Learned estimates of DFT results for real and hypothetical materials (not first-principles results).

Within ML-r²SCAN+rVV10, glassy Si-La-Hf-O (cation ratio Si:La:Hf = 52:46:2) (remark: a learned potential made the glass) is found to have a mass density ρ$_m$ of 4.61 g/cm3.
glassy Sn-Mg-Ga-O (cation ratio Sn:Mg:Ga = 58:30:12) was studied in ML-r²SCAN+rVV10 (remark: a learned potential made the glass), where its mass density ρ$_m$ equals 5.71 g/cm3.
Within ML-r²SCAN+rVV10, glassy Te-Bi-Nb-O (cation ratio Te:Bi:Nb = 62:21:17) (remark: a learned potential made the glass) is found to have a mass density ρ$_m$ of 6.04 g/cm3.
Within ML-r²SCAN+rVV10, amorphous Si80Zn20 oxynitride with 50% N (remark: a learned potential made the glass) is found to have a mass density ρ$_m$ of 3.11 g/cm3.
amorphous Zr47Hf29Si14Sr10 oxynitride with 32% N was studied in ML-r²SCAN+rVV10 (remark: a learned potential made the glass), where its mass density ρ$_m$ equals 6.31 g/cm3.
glassy Te-As (12 at.% As, balance Te) was studied in ML-r²SCAN+rVV10 (remark: a learned potential made the glass), where its mass density ρ$_m$ equals 5.66 g/cm3.
Within ML-r²SCAN+rVV10, glassy Si$_{32.2}$Ba$_{8.1}$O$_{34}$N$_{25.7}$ (remark: a learned potential made the glass) is found to have a mass density ρ$_m$ of 3.41 g/cm3.
Within ML-r²SCAN+rVV10, glassy Ga-Sn-Hf-O (cation ratio Ga:Sn:Hf = 65:24:11) (remark: a learned potential made the glass) is found to have a mass density ρ$_m$ of 6.21 g/cm3.
glassy ITZO (Zn:In:Sn = 62:31:7) was studied in ML-r²SCAN+rVV10 (remark: a learned potential made the glass), where its mass density ρ$_m$ equals 6.19 g/cm3.
Within ML-r2SCAN, melt-quenched amorphous Co-Ti-Fe (38 at.% Ti and 19 at.% Fe, balance Co) (remark: a learned potential made the glass) is found to have a mass density ρ$_m$ of 6.91 g/cm3.
Within ML-r²SCAN+rVV10, glassy Ge-Te-S (27 at.% Te and 23 at.% S, balance Ge) (remark: a learned potential made the glass) is found to have a mass density ρ$_m$ of 4.77 g/cm3.
amorphous Zn49Ga26Mg13In12 oxide was studied in ML-r²SCAN+rVV10 (remark: a learned potential made the glass), where its mass density ρ$_m$ equals 5.34 g/cm3.
glassy Ti-Ta-O (cation ratio Ti:Ta = 70:30) was studied in ML-r²SCAN+rVV10 (remark: a learned potential made the glass), where its mass density ρ$_m$ equals 5.34 g/cm3.
Within ML-r²SCAN+rVV10, glassy Si$_{15.1}$Nb$_{14.4}$Ge$_{6.5}$O$_{33.9}$N$_{30.1}$ (remark: a learned potential made the glass) is found to have a mass density ρ$_m$ of 4.14 g/cm3.
amorphous Ti65Ni35 oxynitride with 26% N was studied in ML-r²SCAN+rVV10 (remark: a learned potential made the glass), where its mass density ρ$_m$ equals 4.54 g/cm3.
amorphous Zn55K45 oxide was studied in ML-r²SCAN+rVV10 (remark: a learned potential made the glass), where its mass density ρ$_m$ equals 4.20 g/cm3.
glassy Ta-Bi-Zr-O (cation ratio Ta:Bi:Zr = 48:47:5) was studied in ML-r²SCAN+rVV10 (remark: a learned potential made the glass), where its mass density ρ$_m$ equals 8.22 g/cm3.
Within ML-r2SCAN, amorphous Co66B26Ni8 (remark: a learned potential made the glass) is found to have a mass density ρ$_m$ of 8.22 g/cm3.
amorphous Fe81P19 oxide was studied in ML-r²SCAN+rVV10 (remark: a learned potential made the glass), where its mass density ρ$_m$ equals 4.36 g/cm3.
glassy Si$_{22.5}$Ba$_{21.6}$O$_{34.1}$N$_{21.8}$ was studied in ML-r²SCAN+rVV10 (remark: a learned potential made the glass), where its mass density ρ$_m$ equals 4.46 g/cm3.
Within ML-r²SCAN+rVV10, glassy (Si$_{0.5}$Te$_{0.44}$Ti$_{0.06}$)O$_2$ (remark: a learned potential made the glass) is found to have a mass density ρ$_m$ of 3.93 g/cm3.
Within ML-r²SCAN+rVV10, glassy Sn-Hf-In-La-O (cation ratio Sn:Hf:In:La = 79:10:6:5) (remark: a learned potential made the glass) is found to have a mass density ρ$_m$ of 6.86 g/cm3.
glassy Te-Ta-As-Si (20 at.% Ta, 12 at.% As and 6 at.% Si, balance Te) was studied in ML-r²SCAN+rVV10 (remark: a learned potential made the glass), where its mass density ρ$_m$ equals 6.31 g/cm3.
glassy Sn-Ga-Hf-O (cation ratio Sn:Ga:Hf = 72:20:8) was studied in ML-r²SCAN+rVV10 (remark: a learned potential made the glass), where its mass density ρ$_m$ equals 6.63 g/cm3.
Within ML-r²SCAN+rVV10, glassy Sn$_2$Te$_3$ (remark: a learned potential made the glass) is found to have a mass density ρ$_m$ of 5.94 g/cm3.
Within ML-r²SCAN+rVV10, glassy Hf-Si-Al-Zr-O (cation ratio Hf:Si:Al:Zr = 53:29:15:3) (remark: a learned potential made the glass) is found to have a mass density ρ$_m$ of 6.38 g/cm3.
glassy Ta-Zr-Pb-Ge-O (cation ratio Ta:Zr:Pb:Ge = 45:26:22:7) was studied in ML-r²SCAN+rVV10 (remark: a learned potential made the glass), where its mass density ρ$_m$ equals 7.12 g/cm3.
Within ML-r²SCAN+rVV10, glassy Zr$_{17.5}$Hf$_{13}$Si$_{6.7}$O$_{39.6}$N$_{23.2}$ (remark: a learned potential made the glass) is found to have a mass density ρ$_m$ of 6.70 g/cm3.
Within ML-r²SCAN+rVV10, glassy Se-In-Ga (38 at.% In and 7 at.% Ga, balance Se) (remark: a learned potential made the glass) is found to have a mass density ρ$_m$ of 5.59 g/cm3.
Within ML-r²SCAN+rVV10, amorphous In62B16La16P6 oxide (remark: a learned potential made the glass) is found to have a mass density ρ$_m$ of 6.02 g/cm3.
Within ML-r²SCAN+rVV10, glassy Bi-Ta-O (cation ratio Bi:Ta = 76:24) (remark: a learned potential made the glass) is found to have a mass density ρ$_m$ of 8.49 g/cm3.
amorphous Nb52Sr26Ni11Si11 oxide was studied in ML-r²SCAN+rVV10 (remark: a learned potential made the glass), where its mass density ρ$_m$ equals 4.44 g/cm3.